Formula  Space group  Case  Functional  Remark  Result
Sn2TeS  Pm  -  ML-r2SCAN meta-GGA  without LO-TO splitting  maximum zone-center phonon frequency (no LO-TO splitting) 217 cm^-1
amorphous Si50La23B17Cr10 oxynitride with 18% N  -  -  ML-r2SCAN meta-GGA  a learned potential made the glass  low-frequency dielectric constant 10
Ta(110)/IrSi(011) (MnP type) stack  -  -  ML-r2SCAN+rVV10  this method failed a lab check  interfacial cleavage energy 4.5 J/m^2
tetragonal LaCoCuGe$_{2}$  I-4m2, No. 119  -  ML-r2SCAN meta-GGA  -  heat of formation -0.5 eV per atom
orthorhombic Ag$_{3}$Au$_{5}$(001) surface  Cmmm, No. 65  -  ML-r2SCAN meta-GGA  -  surface energy 1.0 J/m^2
monoclinic Al$_{6}$MoO$_{12}$  C2/m, No. 12  -  ML-r2SCAN meta-GGA  -  average lattice thermal conductivity κ$_{L}$ at 300 K without isotope scattering (Boltzmann transport equation, r2SCAN) 10 W m⁻¹ K⁻¹
tetragonal Ti$_{5}$MoPd$_{4}$(112) surface  P4/mmm, No. 123  -  ML-r2SCAN meta-GGA  -  work function Φ 4.1 eV
AlS2  P-1  -  ML-r2SCAN and r2SCAN+rVV10  -  low-frequency dielectric constant 7
glassy bismuth-indium-selenium-sulfur (11 at.% Bi, 7 at.% In, 18 at.% Se and 64 at.% S)  -  -  ML-r2SCAN+D3  a learned potential made the glass  ΔE$_{form}$ -0.1 eV per atom
Nb2Au2InSb  I-42d  Nb vacancy, in the growth that favours it most  ML-r2SCAN with HSE06 band edges  further charges may be stable  midgap formation energy 2.2 eV
triclinic In$_{2}$Cr$_{3}$F$_{8}$  P-1, No. 2  -  ML-r2SCAN+U  without LO-TO splitting  maximum zone-center phonon frequency (no LO-TO splitting) 507 cm^-1
monoclinic Sc$_{2}$PdTa  P2$_{1}$/m, No. 11  -  ML-r2SCAN meta-GGA  -  heat of formation -0.3 eV per atom
glassy Mg/Ge-doped SiO$_{2}$ (7 cation % Mg and 5 cation % Ge)  -  -  ML-r2SCAN+rVV10  a learned potential made the glass  per-atom formation energy -2.9 eV per atom
ML MoS$_{2}$ on a RuO$_{2}$(110) electrode  -  -  ML-r2SCAN+rVV10  -  unrelaxed interfacial cleavage energy 0.4 J/m^2
amorphous SiO$_{2}$/HfO$_{2}$ gate stack with 50% Ce–50% Yb oxide dipole layer  -  -  ML-r2SCAN meta-GGA  a learned potential made the glass; this method failed a lab check; the HfO2 is largely crystalline  threshold-voltage change (ΔV$_{TH}$) -0.34 V
Pnma Co2Si(101) on 6H SiC(10-10)  -  -  ML-r2SCAN+rVV10  this method failed a lab check  work of separation (WoS) 4.1 J/m^2
rhombohedral Y$_{21}$Cr$_{3}$P$_{4}$Rh$_{15}$Au$_{21}$  R3m, No. 160  -  ML-r2SCAN meta-GGA  -  heat of formation -0.9 eV per atom
amorphous Si97Y3 oxynitride with 36% N  -  -  an ML model of a learned potential  -  mass density ρ$_{m}$ 2.7 g/cm^3
AlF$_{3}$(01-12) (R-3c) on top of LaYO$_{3}$(100) (Pnma)  -  -  ML-r2SCAN+rVV10  this method failed a lab check  work of separation (WoS) 1.8 J/m^2
MgSi  P213  (100) surface  ML-RPBE  -  *CO adsorption energy ΔE from RPBE -0.5 eV
orthorhombic Fe$_{6}$RhPd$_{5}$  Immm, No. 71  -  ML-DFT (PBEsol)  -  shear modulus 79 GPa
Ni47CuSi16  I4/mmm  -  ML-r2SCAN meta-GGA  -  bulk modulus K 238 GPa
Ba3Bi2O  Pbam  (010) surface  ML-r2SCAN meta-GGA  -  ionisation energy 1.7 eV
K$_{0.5}$Ag$_{0.5}$NbO$_{3}$/Y$_{0.5}$Bi$_{0.5}$Sc$_{0.25}$In$_{0.75}$O$_{3}$ interface, strained to Sr$_{0.5}$Pb$_{0.5}$Sn$_{0.5}$Ti$_{0.5}$O$_{3}$ (001)  -  -  an ML model of a dielectric-dependent hybrid + spin-orbit coupling  this method failed a lab check  ΔE$_{c}$ (Y$_{0.5}$Bi$_{0.5}$Sc$_{0.25}$In$_{0.75}$O$_{3}$ relative to K$_{0.5}$Ag$_{0.5}$NbO$_{3}$) 2.1 eV
bilayer Li2Sn(SH)6  -  -  ML-r2SCAN+rVV10  this method failed a lab check  reversible work of separation per unit interface area 0.26 J/m^2
ML GeSe on an Ir(100) electrode  -  -  ML-r2SCAN+rVV10  -  unrelaxed interfacial cleavage energy 3.4 J/m^2
rhombohedral Se (elemental selenium)  R-3m, No. 166  isolated Sc solute atom  ML-r2SCAN+rVV10  -  impurity solution energy relative to its pure element -3.5 eV
Rh$_{2}$Si/N-terminated diamond(001) Schottky contact  -  -  ML-r2SCAN meta-GGA  -  energy per unit interface area 3.8 J/m^2
tetragonal Zn$_{2}$NaAlTe$_{4}$(100) surface  I-4, No. 82  -  an ML model of the study of adsorption in HSE06 (starting from r2SCAN's structures)  -  energy of adsorption of CO from the Heyd–Scuseria–Ernzerhof (HSE06) functional -0.3 eV
Y$_{0.5}$Bi$_{0.5}$Sc$_{0.75}$Lu$_{0.25}$O$_{3}$/SrSn$_{0.5}$Ti$_{0.5}$O$_{3}$ interface, strained to Ca$_{0.5}$Pb$_{0.5}$Sn$_{0.5}$Ti$_{0.5}$O$_{3}$ (001)  -  -  an ML model of a dielectric-dependent hybrid + spin-orbit coupling  this method failed a lab check  ΔE$_{c}$ (SrSn$_{0.5}$Ti$_{0.5}$O$_{3}$ relative to Y$_{0.5}$Bi$_{0.5}$Sc$_{0.75}$Lu$_{0.25}$O$_{3}$) -0.3 eV
ML GeS on a Rh(110) electrode  -  -  ML-r2SCAN+rVV10 with HSE06 band edges  this method failed a lab check  n-type Schottky barrier height 1.0 eV
glassy Si-Y-P-Ba-O (cation ratio Si:Y:P:Ba = 60:20:17:3)  -  -  ML-r2SCAN with HSE06's shift  a learned potential made the glass; this method failed a lab check  predicted band gap energy by the Tauc method 6.8 eV